amorphous Ge33Se56Te11 by an ML model of a learned potential -> density 4.2 g/cm3
amorphous Si$_{0.61}$Ta$_{0.26}$Mg$_{0.13}$O$_{1.286}$N$_{0.476}$ by an ML model of a learned potential -> density 4.2 g/cm3
amorphous 43.4SiO$_{2}$–20.5La$_{2}$O$_{3}$–36.1MgO (mol%) by an ML model of a learned potential -> density 4.3 g/cm3
amorphous Al50Si37Y9Ta4 oxide by an ML model of a learned potential -> density 3.1 g/cm3
amorphous As$_{52}$Ge$_{6}$Ga$_{8}$Te$_{34}$ by an ML model of a learned potential -> density 5.1 g/cm3
amorphous 33.3Al$_{2}$O$_{3}$–61.1SiO$_{2}$–5.6La$_{2}$O$_{3}$ (mol%) by an ML model of a learned potential -> density 2.9 g/cm3
amorphous Sb$_{12}$Se$_{88}$ by an ML model of a learned potential -> density 4.5 g/cm3
amorphous As$_{25}$Ge$_{18}$Si$_{11}$Te$_{46}$ by an ML model of a learned potential -> density 4.9 g/cm3
amorphous As58Ta37Mg5 oxide by an ML model of a learned potential -> density 4.9 g/cm3
amorphous Al$_{0.92}$Ti$_{0.08}$O$_{1.218}$N$_{0.215}$ by an ML model of a learned potential -> density 3.0 g/cm3
amorphous 87SiO$_{2}$–13SrO (mol%) by an ML model of a learned potential -> density 2.5 g/cm3
amorphous 37.4La$_{2}$O$_{3}$–47.3SiO$_{2}$–15.3Al$_{2}$O$_{3}$ (mol%) by an ML model of a learned potential -> density 4.6 g/cm3
amorphous 43.7Ta$_{2}$O$_{5}$–41.3SiO$_{2}$–15.1La$_{2}$O$_{3}$ (mol%) by an ML model of a learned potential -> density 5.9 g/cm3
amorphous Si41Y35Sc24 oxide by an ML model of a learned potential -> density 3.8 g/cm3
amorphous Si$_{0.79}$Y$_{0.16}$Ti$_{0.05}$ON$_{0.613}$ by an ML model of a learned potential -> density 3.1 g/cm3
amorphous Ga$_{5}$Au$_{10}$Te$_{69}$Se$_{16}$ by an ML model of a learned potential -> density 5.6 g/cm3
amorphous Si$_{0.59}$La$_{0.33}$Al$_{0.08}$O$_{1.052}$N$_{0.495}$ by an ML model of a learned potential -> density 4.2 g/cm3
amorphous S$_{31}$Sb$_{15}$Se$_{54}$ by an ML model of a learned potential -> density 4.0 g/cm3
amorphous Si$_{0.82}$Y$_{0.1}$Sc$_{0.08}$O$_{1.586}$N$_{0.216}$ by an ML model of a learned potential -> density 2.7 g/cm3
amorphous Si$_{0.64}$Ta$_{0.18}$Y$_{0.18}$O$_{1.063}$N$_{0.624}$ by an ML model of a learned potential -> density 4.3 g/cm3
amorphous 62.3SiO$_{2}$–19.8Al$_{2}$O$_{3}$–18MgO (mol%) by an ML model of a learned potential -> density 2.5 g/cm3
amorphous Mg$_{0.5}$Si$_{0.5}$O$_{1.054}$N$_{0.297}$ by an ML model of a learned potential -> density 2.7 g/cm3
amorphous Si$_{0.8}$Sr$_{0.2}$O$_{1.354}$N$_{0.297}$ by an ML model of a learned potential -> density 2.9 g/cm3
amorphous As$_{37}$Se$_{53}$Te$_{10}$ by an ML model of a learned potential -> density 4.4 g/cm3
amorphous Si$_{42}$Se$_{14}$S$_{44}$ by an ML model of a learned potential -> density 2.1 g/cm3
amorphous 75.3MgO–17.6Al$_{2}$O$_{3}$–7.1SiO$_{2}$ (mol%) by an ML model of a learned potential -> density 2.9 g/cm3
amorphous Ge$_{31}$Si$_{9}$As$_{4}$Se$_{56}$ by an ML model of a learned potential -> density 4.2 g/cm3
amorphous Si39Y32Ta19Pb10 oxide by an ML model of a learned potential -> density 4.8 g/cm3
amorphous Ge$_{54}$Si$_{6}$S$_{40}$ by an ML model of a learned potential -> density 3.6 g/cm3
amorphous Ge$_{30}$Se$_{20}$S$_{50}$ by an ML model of a learned potential -> density 2.8 g/cm3
amorphous As$_{20}$Ga$_{7}$Ge$_{8}$S$_{65}$ by an ML model of a learned potential -> density 2.8 g/cm3
amorphous Mg59Si41 oxynitride with 17% N by an ML model of a learned potential -> density 2.8 g/cm3